According to ML-r²SCAN, Co4Mg (space group Pm-3m) has an average linear thermal expansivity at T = 300 K of 13.0 ×10⁻⁶ K⁻¹.
At the ML-r2SCAN, quasi-harmonic to first order level, cubic Fe7Si (space group Pm-3) shows a r2SCAN-calculated average linear thermal expansivity at T = 300 K of 11.8 ×10⁻⁶ K⁻¹.
According to ML-r2SCAN, quasi-harmonic to first order, MnGa2Si3 (space group P21/c) has a r2SCAN-calculated average linear thermal expansivity at T = 300 K of 12.1 ×10⁻⁶ K⁻¹.
According to ML-r2SCAN, quasi-harmonic to first order, ErRhGe2 (space group Immm) has a r2SCAN-calculated average linear thermal expansivity at T = 300 K of 9.8 ×10⁻⁶ K⁻¹.
According to ML-r2SCAN, quasi-harmonic to first order, Ti8SnSi7 (space group P-1) has a r2SCAN-calculated average linear thermal expansivity at T = 300 K of 8.7 ×10⁻⁶ K⁻¹.
At the ML-r²SCAN level, hexagonal Ta5Mn2Nb2Au (space group P-62m) shows an average linear thermal expansivity at T = 300 K of 6.8 ×10⁻⁶ K⁻¹.
According to ML-r2SCAN, quasi-harmonic to first order, rhombohedral Zn2Tc3In (space group R-3m) has a r2SCAN-calculated average linear thermal expansivity at T = 300 K of 10.2 ×10⁻⁶ K⁻¹.
At the ML-r2SCAN+rVV10, quasi-harmonic to first order level, rhombohedral SiB6CAs6 (space group R3m) shows a r2SCAN-calculated average linear thermal expansivity at T = 300 K of 3.8 ×10⁻⁶ K⁻¹.
At the ML-r²SCAN level, monoclinic Ti4GeSi3 (space group P2_1/m) shows an average linear thermal expansivity at T = 300 K of 8.6 ×10⁻⁶ K⁻¹.
At the ML-r²SCAN level, tetragonal Ag2AlBSe4 (space group I-4) shows an average linear thermal expansivity at T = 300 K of 7.7 ×10⁻⁶ K⁻¹.
At the ML-r2SCAN, quasi-harmonic to first order level, monoclinic Ag2Bi2O3 (space group Pm) shows a r2SCAN-calculated average linear thermal expansivity at T = 300 K of 11.6 ×10⁻⁶ K⁻¹.
According to ML-r2SCAN, quasi-harmonic to first order, monoclinic Sr4Tb2NiAl2O11 (space group C2/m) has a r2SCAN-calculated average linear thermal expansivity at T = 300 K of 10.6 ×10⁻⁶ K⁻¹.